Estimated by a model fitted to DFT

- polar orthorhombic HfO2, La on the Hf sublattice with Lu occupying one Hf site as its nearest neighbour: surrogate HSE06 (remark: shallow levels aren't counted) +1/0 level, VBM-referenced 0.65 eV